Predictions of a model fitted to DFT for materials that may not exist (not calculations).

Ge2CrS2 (P-3m1) | ML-r²SCAN+U | log-log slope of magnetic moment versus volume 0.40
Cu2AlSc8 (C2/m) | ML-r2SCAN | log-log slope of magnetic moment versus volume 1.52